{"compound": "hexagonal lithium fluoride", "space_group": "P63mc", "method": "ML-r²SCAN+rVV10", "effective hole mass for density of states calculations [m₀]": 9.1}
{"compound": "LiNiIO6", "space_group": "P312", "method": "ML-DFT-r2SCAN", "effective hole mass for density of states calculations [m₀]": 8.1}
{"compound": "triclinic C18H12FNO3", "space_group": "P-1", "method": "ML-r²SCAN+rVV10", "effective hole mass for density of states calculations [m₀]": 8.5}
{"compound": "Sb2(SeO6)(SO4)2", "space_group": "R-3", "method": "ML-r²SCAN+rVV10", "effective hole mass for density of states calculations [m₀]": 16.2}